Estimated by a model fitted to DFT

| Crystal | Functional | Interfacial work of separation [J m⁻²] |
|---|---|---|
| Pmmn RuB2(001) on Pm-3n V3Ge(100) | surrogate r2SCAN+rVV10 | 5.27 |
| Cs$_{2}$O(0001)/SiO$_{2}$(110) [I$\bar{4}$2d] junction | surrogate r2SCAN+rVV10 | 0.53 |